Machine-learning estimates, not calculations

{"formula": "orthorhombic CaAg (010)/triclinic In4Sn3O12 (001) junction", "xc": "ML-estimated r2SCAN+rVV10", "remark": "this method failed a lab check: work of separation", "interface separation energy [J/m²]": 2.8}
{"formula": "full-Heusler Co2FeAl (111)/cubic AlAs (111)A junction", "xc": "ML-estimated r2SCAN+rVV10", "remark": "this method failed a lab check: work of separation", "interface separation energy [J/m²]": 3.1}
{"formula": "MgCu2-type NdPt2 (110)/cubic TaN (100) junction", "xc": "ML-estimated r2SCAN+rVV10", "interface separation energy [J/m²]": 2.4}
{"formula": "rhombohedral InSe (0001)/hexagonal Sc2O2S (0001) junction", "xc": "ML-estimated r2SCAN+rVV10", "interface separation energy [J/m²]": 0.2}
{"formula": "orthorhombic WP2 (010)/orthorhombic ScAlN2 (010) [wurtzite (10-10)] junction", "xc": "ML-estimated r2SCAN+rVV10", "remark": "this method failed a lab check: work of separation", "interface separation energy [J/m²]": 2.7}
{"formula": "trigonal Sc2C (0001)/orthorhombic K2SO4 (100) junction", "xc": "ML-estimated r2SCAN+rVV10", "remark": "this method failed a lab check: work of separation", "interface separation energy [J/m²]": 0.5}
{"formula": "C49 ZrSi2 (001)/monoclinic HgCdO2 (11-1) junction", "xc": "ML-estimated r2SCAN+rVV10", "remark": "this method failed a lab check: work of separation", "interface separation energy [J/m²]": 2.2}
{"formula": "cubic LaNi2 (110)/hexagonal Cr2AlC (10-10) junction", "xc": "ML-estimated r2SCAN+rVV10", "interface separation energy [J/m²]": 2.8}
{"formula": "Al3Sc (111) on YSi (111) (CrB structure)", "xc": "ML-estimated r2SCAN+rVV10", "remark": "this method has passed no lab check, and failed one on pairs that react", "work of interfacial separation per unit area [J/m²]": 2}
{"formula": "Fm-3m TaN(100) on Pnnm NiSb2(010)", "xc": "ML-estimated r2SCAN+rVV10", "interface separation energy [J/m²]": 1.5}
{"formula": "Pm-3m RbMnF3(100) on Cmme Pb2OClF(010)", "xc": "ML-estimated r2SCAN+rVV10", "interface separation energy [J/m²]": 0.4}
{"formula": "P21/m TaSe3(10-1) on Pm-3n Nb3Ge(111)", "xc": "ML-estimated r2SCAN+rVV10", "interface separation energy [J/m²]": 2.4}